{"compound": "50.7SiO2·20.9B2O3·19.4La2O3·9P2O5 glass", "method": "ML-r²SCAN with HSE06's shift", "remark": "a learned potential made the glass; this method failed a lab check", "estimated optical band gap Eg from the Tauc plot [eV]": 6.67}
{"compound": "Sn29Zr13Se58 glass", "method": "ML-r²SCAN with HSE06's shift", "remark": "a learned potential made the glass; this method failed a lab check", "estimated optical band gap Eg from the Tauc plot [eV]": 1.30}
{"compound": "(WO3)0.942(P2O5)0.058 glass", "method": "ML-r²SCAN with HSE06's shift", "remark": "a learned potential made the glass; this method failed a lab check", "estimated optical band gap Eg from the Tauc plot [eV]": 3.92}
{"compound": "amorphous Si48Al28Ti24 oxide", "method": "ML-r²SCAN with HSE06's shift", "remark": "a learned potential made the glass; this method failed a lab check", "estimated optical band gap Eg from the Tauc plot [eV]": 4.53}
{"compound": "52HfO2·32.4SiO2·15.6Al2O3 glass", "method": "ML-r²SCAN with HSE06's shift", "remark": "a learned potential made the glass; this method failed a lab check", "estimated optical band gap Eg from the Tauc plot [eV]": 5.89}
{"compound": "43.8In2O3·43.8SiO2·12.5B2O3 glass", "method": "ML-r²SCAN with HSE06's shift", "remark": "a learned potential made the glass; this method failed a lab check", "estimated optical band gap Eg from the Tauc plot [eV]": 3.32}
{"compound": "(GeO2)0.953(B2O3)0.047 glass", "method": "ML-r²SCAN with HSE06's shift", "remark": "a learned potential made the glass; this method failed a lab check", "estimated optical band gap Eg from the Tauc plot [eV]": 5.06}
{"compound": "Sb13Te16Se59S12 glass", "method": "ML-r²SCAN with HSE06's shift", "remark": "a learned potential made the glass; this method failed a lab check", "estimated optical band gap Eg from the Tauc plot [eV]": 1.03}
{"compound": "Ge19Sb54S27 glass", "method": "ML-r²SCAN with HSE06's shift", "remark": "a learned potential made the glass; this method failed a lab check", "estimated optical band gap Eg from the Tauc plot [eV]": 0.31}
{"compound": "amorphous Si60B40 oxynitride with 15% N", "method": "ML-r²SCAN with HSE06's shift", "remark": "a learned potential made the glass; this method failed a lab check", "estimated optical band gap Eg from the Tauc plot [eV]": 5.97}
{"compound": "Si0.54Ta0.46O1.567N0.442 glass", "method": "ML-r²SCAN with HSE06's shift", "remark": "a learned potential made the glass; this method failed a lab check", "estimated optical band gap Eg from the Tauc plot [eV]": 3.92}
{"compound": "amorphous Si94Zr6 oxynitride with 20% N", "method": "ML-r²SCAN with HSE06's shift", "remark": "a learned potential made the glass; this method failed a lab check", "estimated optical band gap Eg from the Tauc plot [eV]": 4.79}
{"compound": "38.8Y2O3·26.4Al2O3·34.7ZrO2 glass", "method": "ML-r²SCAN with HSE06's shift", "remark": "a learned potential made the glass; this method failed a lab check", "estimated optical band gap Eg from the Tauc plot [eV]": 5.48}
{"compound": "amorphous Te4Se73S23", "method": "ML-r²SCAN with HSE06's shift", "remark": "a learned potential made the glass; this method failed a lab check", "estimated optical band gap Eg from the Tauc plot [eV]": 1.50}
{"compound": "amorphous B54Al30Ge16 oxide", "method": "ML-r²SCAN with HSE06's shift", "remark": "a learned potential made the glass; this method failed a lab check", "estimated optical band gap Eg from the Tauc plot [eV]": 5.80}
{"compound": "Si0.5Hf0.32Al0.18O1.535N0.25 glass", "method": "ML-r²SCAN with HSE06's shift", "remark": "a learned potential made the glass; this method failed a lab check", "estimated optical band gap Eg from the Tauc plot [eV]": 4.99}
{"compound": "Ge29Te66S5 glass", "method": "ML-r²SCAN with HSE06's shift", "remark": "a learned potential made the glass; this method failed a lab check", "estimated optical band gap Eg from the Tauc plot [eV]": 0.57}
{"compound": "Al44Sb29Te13Se14 glass", "method": "ML-r²SCAN with HSE06's shift", "remark": "a learned potential made the glass; this method failed a lab check", "estimated optical band gap Eg from the Tauc plot [eV]": 1.19}
{"compound": "28.2B2O3·39.7SiO2·32.1SrO glass", "method": "ML-r²SCAN with HSE06's shift", "remark": "a learned potential made the glass; this method failed a lab check", "estimated optical band gap Eg from the Tauc plot [eV]": 6.74}
{"compound": "72.8SiO2·23.5Na2O·3.7ZrO2 glass", "method": "ML-r²SCAN with HSE06's shift", "remark": "a learned potential made the glass; this method failed a lab check", "estimated optical band gap Eg from the Tauc plot [eV]": 5.80}
{"compound": "(SnO2)0.836(Al2O3)0.058(WO3)0.106 glass", "method": "ML-r²SCAN with HSE06's shift", "remark": "a learned potential made the glass; this method failed a lab check", "estimated optical band gap Eg from the Tauc plot [eV]": 2.97}
{"compound": "(Nb2O5)0.8(Sc2O3)0.057(Ta2O5)0.048(SiO2)0.095 glass", "method": "ML-r²SCAN with HSE06's shift", "remark": "a learned potential made the glass; this method failed a lab check", "estimated optical band gap Eg from the Tauc plot [eV]": 4.21}
{"compound": "35.2B2O3·43.8SiO2·21.1P2O5 glass", "method": "ML-r²SCAN with HSE06's shift", "remark": "a learned potential made the glass; this method failed a lab check", "estimated optical band gap Eg from the Tauc plot [eV]": 7.75}
{"compound": "65.8SiO2·24.2Y2O3·10.1B2O3 glass", "method": "ML-r²SCAN with HSE06's shift", "remark": "a learned potential made the glass; this method failed a lab check", "estimated optical band gap Eg from the Tauc plot [eV]": 6.50}